## Rh$_2$YSi(10$\bar{1}$2) surface (P6$_3$/mmc)
ML-r²SCAN+rVV10 results
surface energy: 2.0 J/m²